ML-r2SCAN shifted to the HSE06 gap gives TbBS3 (Pna21) a n_∞ of 2.45.
ML-r2SCAN+rVV10 predicts that Sc9ReN9 (P-6m2) has a bulk modulus of 209 GPa.